# Machine-learning estimates for real and hypothetical materials

Formula & Symmetry & System & Method & Remark & Formation energy of the defect with the Fermi level at mid-gap, under growth conditions that favour it [eV] \\
\hline
As2Te2S & R-3m & interstitial Cl & an ML model of the study of a defect (r2SCAN+rVV10, against HSE06's band edges) & further charges may be stable & 1.69 \\